Estimates from a network trained on simulations for known or invented materials (not first-principles results):

[ML-r²SCAN with HSE06 band edges] Hf2Au/c-BN(001) Schottky junction (remark: this method failed a lab check): electron Schottky barrier = 2.88 eV
[ML-r²SCAN with HSE06 band edges] YZn/3C-SiC(110) Schottky junction (remark: this method failed a lab check): electron Schottky barrier = 0.68 eV